Machine-learning estimates, not calculations

crystal, case, theory, binding energy (positive if they attract) (Ba_Hf(-2) + La_Hf(-1) → Ba_Hf–La_Hf(-3)) [eV]
monoclinic HfO2, complex formed by Hf-site La and Hf-site Ba (La_Hf–Ba_Hf), ML-estimated HSE06, -0.08